Crystal	Functional	Remark	Gate threshold voltage shift [V]
amorphous SiO2/HfO2 stack with an oxide layer whose cations are 50% terbium and 50% technetium	ML-DFT-r2SCAN	a learned potential made the glass; this method failed a lab check; the HfO2 is largely crystalline	-0.30
amorphous SiO2/HfO2 stack with an oxide layer whose cations are 50% rubidium and 50% terbium	ML-DFT-r2SCAN	a learned potential made the glass; this method failed a lab check; the HfO2 is largely crystalline	-1.21